Machine-learning estimates for known or invented materials.

We ran ML-HSE06 + SOC on Al0.875Ga0.125Sb/GaSb on In0.875Al0.125As(001) (remark: this method failed a lab check) and found that its hole barrier from the first layer into the second is -0.39 eV.

When Si0.59375Ge0.40625/Si0.9375Ge0.03125Sn0.03125 on Ge(110) is calculated with ML-HSE06 + SOC (remark: this method failed a lab check), the hole barrier from the first layer into the second is 0.15 eV.

We ran ML-HSE06 + SOC on In0.1875Ga0.8125As/In0.25Al0.5625Ga0.1875As on GaAs(001) (remark: this method failed a lab check) and found that its hole barrier from the first layer into the second is 0.30 eV.

We ran ML-HSE06 + SOC on In0.25Ga0.75As0.3125Sb0.6875/In0.375Al0.625As on InAs(001) (remark: this method failed a lab check) and found that its hole barrier from the first layer into the second is 0.61 eV.

When the Ti–In₀.₀₆₂₅Al₀.₆₂₅Ga₀.₃₁₂₅As₀.₈₇₅Sb₀.₁₂₅ heterointerface, pseudomorphic on GaAs(110) is calculated with ML-HSE06 + SOC (remark: this method failed a lab check), the hole barrier from the first layer into the second is -0.52 eV.

When the InAsP (P content 62.5%)–InGaP (In content 31.25%) heterointerface, pseudomorphic on GaAs(001) is calculated with ML-HSE06 + SOC (remark: this method failed a lab check), the hole barrier from the first layer into the second is 0.39 eV.

When AlP/GaAs0.9375Sb0.0625 on GaP(110) is calculated with ML-HSE06 + SOC (remark: this method failed a lab check), the hole barrier from the first layer into the second is -1.52 eV.

We ran ML-HSE06 + SOC on the ZnSeTe (Te content 81.25%)–ZnTe heterointerface, pseudomorphic on Al₀.₃₇₅Ga₀.₆₂₅Sb(110) (remark: this method failed a lab check) and found that its hole barrier from the first layer into the second is -0.08 eV.